Properties predicted by machine learning for possibly hypothetical materials

Sc3Se5 (Cmcm) / ML-HSE06 hybrid DFT / predicted bandgap energy: 0.0 eV